{"formula": "Hf2AgAs2", "sg": "I4/mmm", "xc": "ML-r²SCAN", "reflectance (550 nm) [%]": 42.1}
{"formula": "Sc6Ti4Mn4Co9Tc", "sg": "P1", "xc": "ML-r²SCAN", "reflectance (550 nm) [%]": 54.5}
{"formula": "VZr2B6", "sg": "P6/mmm", "xc": "ML-r²SCAN", "reflectance (550 nm) [%]": 48.9}
{"formula": "Zr2IrB", "sg": "R3m", "xc": "ML-r2SCAN+rVV10", "reflectance (550 nm) [%]": 51.7}
{"formula": "Y8CP3S3", "sg": "R-3m", "xc": "ML-r²SCAN", "reflectance (550 nm) [%]": 21.4}
{"formula": "Y2Al2Sn2C", "sg": "Cmme", "xc": "ML-r²SCAN", "reflectance (550 nm) [%]": 53.5}
{"formula": "LaIr2Al3", "sg": "Cmcm", "xc": "ML-r²SCAN", "reflectance (550 nm) [%]": 50.0}
{"formula": "CuTc2Ti3", "sg": "P4/mmm", "xc": "ML-r²SCAN", "reflectance (550 nm) [%]": 55.6}
{"formula": "Zn3TiTa20", "sg": "P-62m", "xc": "ML-r²SCAN", "reflectance (550 nm) [%]": 55.5}
{"formula": "La2Tl2SiSb11Pt4Rh12", "sg": "P-4m2", "xc": "ML-r²SCAN", "reflectance (550 nm) [%]": 50.0}
{"formula": "Pd8FeZn6Ti", "sg": "P4/mmm", "xc": "ML-r²SCAN", "reflectance (550 nm) [%]": 57.9}
{"formula": "Y8SiSe3Bi3", "sg": "R-3m", "xc": "ML-r²SCAN", "reflectance (550 nm) [%]": 34.2}
{"formula": "MnCu3S4", "sg": "I-42m", "xc": "ML-r²SCAN", "reflectance (550 nm) [%]": 15.3}
{"formula": "Hf2Pd", "sg": "I4/mmm", "xc": "ML-r²SCAN", "reflectance (550 nm) [%]": 57.5}
{"formula": "Al2IrSr", "sg": "Cmcm", "xc": "ML-r²SCAN", "reflectance (550 nm) [%]": 51.5}
{"formula": "C15 Ru2Pu", "xc": "ML-r²SCAN", "reflectance (550 nm) [%]": 65.2}
{"formula": "CaCr8Ge3Sb3N", "sg": "I4mm", "xc": "ML-r²SCAN", "reflectance (550 nm) [%]": 45.7}
{"formula": "Ni3Al4Mg3Ca2Ge7", "sg": "Ibam", "xc": "ML-r²SCAN", "reflectance (550 nm) [%]": 48.8}
{"formula": "ZrMgLa2", "sg": "P4/mmm", "xc": "ML-r²SCAN", "reflectance (550 nm) [%]": 66.7}
{"formula": "Cu5Si2", "sg": "P2/m", "xc": "ML-r²SCAN", "reflectance (550 nm) [%]": 60.8}
{"formula": "In3Pd7Au2", "sg": "P21/m", "xc": "ML-r²SCAN", "reflectance (550 nm) [%]": 58.6}
{"formula": "RuNbFGa", "sg": "Pmmm", "xc": "ML-r²SCAN", "reflectance (550 nm) [%]": 52.0}
{"formula": "BaRhCu", "sg": "Imma", "xc": "ML-r²SCAN", "reflectance (550 nm) [%]": 52.2}
{"formula": "IrCo9V2Sc4Mg8", "sg": "P-1", "xc": "ML-r²SCAN", "reflectance (550 nm) [%]": 56.7}
{"formula": "Pd3Zn4Mg5La2", "sg": "P-1", "xc": "ML-r²SCAN", "reflectance (550 nm) [%]": 64.1}
{"formula": "RuGd2B6", "sg": "Pbam", "xc": "ML-r²SCAN", "reflectance (550 nm) [%]": 46.9}
{"formula": "HfTaGa6", "sg": "P4/mmm", "xc": "ML-r²SCAN", "reflectance (550 nm) [%]": 53.3}
{"formula": "La2GeTe", "sg": "R-3m", "xc": "ML-r2SCAN+rVV10", "reflectance (550 nm) [%]": 31.9}
{"formula": "TaLi2Se6", "sg": "C2/m", "xc": "ML-r2SCAN+rVV10", "reflectance (550 nm) [%]": 38.2}
{"formula": "Y2Rh5SSi2", "sg": "P4/mbm", "xc": "ML-r²SCAN", "reflectance (550 nm) [%]": 48.0}
{"formula": "V2SnSe2S4", "sg": "C2/m", "xc": "ML-r2SCAN+rVV10", "reflectance (550 nm) [%]": 35.3}
{"formula": "V2PtSn", "sg": "Pnma", "xc": "ML-r²SCAN", "reflectance (550 nm) [%]": 52.4}